Output of a DFT surrogate for real and hypothetical materials

* Ba0.5Pb0.5SnO3/Ba0.5Sr0.5Sn0.5Ti0.5O3 on SrTiO3(001): an ML model of a dielectric-dependent hybrid+SOC (remark: this method failed a lab check) valence-band edge of Ba0.5Pb0.5SnO3 above that of Ba0.5Sr0.5Sn0.5Ti0.5O3 0.5 eV
* UNb2O8 (space group P1): ML-DFT-r2SCAN CBM effective mass 15 mₑ